To the reader: each result here is what a machine-learned model estimates the named functional would give, not a calculation or measurement. Some random noise has been added.

With the surrogate r²SCAN functional, the segregation energy (minimum dopant energy over interface sites minus its energy within the semiconductor) for an extra chromium atom between lattice sites at the interface between YPd3 (relaxed from COD 1522384) and Ge(100) (remark: an idealized interface) works out to -1.8 eV.
With surrogate HSE06, the E_bind for neutral pair from neutral constituents (isolated defects minus complex) for a complex of Co in an interstitial position and a Co-for-Ge substitution in tetragonal GeO₂ is 3.7 eV.
The surrogate r²SCAN value of the segregation energy (final minus initial energy as the dopant leaves the semiconductor interior for the best interface site) for the Ti_i defect sitting between the Lu film and the Si(100) surface (remark: an idealized interface) is -2.2 eV.
Within the surrogate r²SCAN approximation, the solute segregation energy (energy with the dopant at its preferred interface site less that with it in the semiconductor) for bismuth substituting for Si at the interface of Ru2Si (Co2Si type) on SiGe(110) (remark: an idealized interface) takes the value -1.4 eV.
